| Formula | Space group | Method | Predicted band gap [eV] |
|---|---|---|---|
| SrTi3O4 | Cmcm | ML-r²SCAN+U | 0.00 |
| AgPtTe<sub>4</sub> | P2/m | ML-r²SCAN+rVV10 | 0.00 |